Approximate values: calculated results with some random noise added.

Applied to F on O's site next to Nb on Zr's site in monoclinic ZrO2 (P21/c), approximate HSE gives the binding energy (positive if they attract) (between neutral defects) as 1.09 eV.
Evaluating the transition level above valence band (0/-2) for $\mathrm{H_{i}}$–$\mathrm{H_{i}}$ in fluorite CaF$_{2}$ with approximate r²SCAN gives 7.02 eV.
[approximate r²SCAN] The migration barrier (in all three dimensions) for vacancy-assisted diffusion of substitutional gold on cobalt sites in fluorite-type CoSi$_{2}$ is about 2.39 eV.
The approximate r²SCAN lowest energy found relative to the nearest pair (charge 0, 4.71 Å apart) for Al on Ge's site next to N on Ge's site in diamond-cubic Ge (Fd-3m) is about 1.06 eV.
In this work, the electron barrier for AlGaAs$_{2}$(001) with a Na overlayer (remark: this method failed a lab check: a barrier's change between two contacts on one III–V crystal; this method failed a lab check: a barrier's change between two nitrides or other such compounds on Si or Ge) at the approximate r²SCAN with HSE06 band edges level is about 0.94 eV.
The approximate r²SCAN (VASP, relaxed, cutoff ev: 420, datasets: semicore) shift of the electron barrier for the amorphous Ti$_{0.50}$(Si,Ge)0.50 contact to Si$_{0.5}$Ge$_{0.5}$ with P replacing Ge in the film (wide sample 4, site 6, neighbouring atoms 5 Ti, 1 Ge and 1 Si) is about 0.02 eV.
For a system consisting of $\mathrm{P_{i}}$ migration in θ-Al$_{2}$O$_{3}$ (1- charge state) (remark: The lowest form's or the saddle's largest moves, in the smaller cell and then in HSE06, add up to over 0.8 Å, so HSE06's value is less sure), the approximate r²SCAN upper bound on the migration barrier (within the (2 0 -1) plane) is 3.43 eV.
The value we adopt for the approximate r²SCAN+rVV10 with HSE06 band edges electron barrier from the lower sheet into the upper of a MgCl$_{2}$/SnSe$_{2}$ heterobilayer is 3.3 eV.
Q: What is the approximate r²SCAN transition level above valence band (0/-1) for $\mathrm{F_{O}}$–$\mathrm{V_{Zn}}$ in wurtzite ZnO? A: 0.40 eV.
For the transition level below conduction band (+2/+1) for C on O's site next to C on O's site in monoclinic ZrO2 (P21/c) (remark: a level of C_O–C_O may be missing), the approximate HSE value is 2.2 eV.
The predicted conduction offset (film less substrate) for PbSe(110) (Fm$\bar{3}$m) on top of GdAlO$_{3}$(001) (Pnma) (remark: 4f levels left out), using approximate r²SCAN+rVV10 with HSE06 band edges, is about -3.4 eV.
